Output of a DFT surrogate for real and hypothetical materials (not first-principles results)

tokyoite (Ba₂MnV₂O₈(OH)) by ML-r2SCAN+U shifted to the HSE06 gap => onset of direct absorption at 10 per μm 3.8 eV
Rb₃Ac(AsO₄)₂ in P3̄m1 by ML-r2SCAN shifted to the HSE06 gap => onset of direct absorption at 10 per μm 6.8 eV
ZnTiSb2O6 in P1 by ML-r2SCAN shifted to the HSE06 gap => onset of direct absorption at 10 per μm 4.3 eV
CsYHf₂O₆ in P4̄ by ML-r2SCAN shifted to the HSE06 gap => onset of direct absorption at 10 per μm 6.5 eV
Zn₂Se₉ in P1̄ by ML-r2SCAN+rVV10 shifted to the HSE06 gap => onset of direct absorption at 10 per μm 2.1 eV
CdBe3(CO3)4 in R32 by ML-r2SCAN+U shifted to the HSE06 gap => onset of direct absorption at 10 per μm 7.3 eV
SrBi₂Pa₂O₉ in Cmc2₁ by ML-r2SCAN shifted to the HSE06 gap => onset of direct absorption at 10 per μm 5.0 eV
potassium trivanadate in P2₁/m by ML-r2SCAN shifted to the HSE06 gap => onset of direct absorption at 10 per μm 3.8 eV